# Predictions of a model fitted to DFT for known or invented materials (not calculations)

Task: estimate the ML-r2SCAN+rVV10 result for amorphous Ge30Se63Te7 (remark: a learned potential made the glass).
Answer: formation energy -0.16 eV/atom

Task: estimate the ML-DFT (r2SCAN) result for Ti4MnGa3 [Pmmm, #47].
Answer: shear modulus 61 GPa

Task: estimate the ML-DFT (r2SCAN) result for amorphous (SiO2)0.5(ZnO)0.45(HfO2)0.05 (remark: a learned potential made the glass).
Answer: static dielectric constant 7.7

Q: What does ML-hybrid DFT (HSE06) give for Li6CaCeO6 [P-31c, #163]?
A: The predicted band gap is 4.41 eV.